Ca2Pt3Si (space group R-3m); ML-r2SCAN; ΔE_f: -1.05 eV/atom
AuZrZn2 (space group P-62m); ML-r2SCAN; B_0: 131 GPa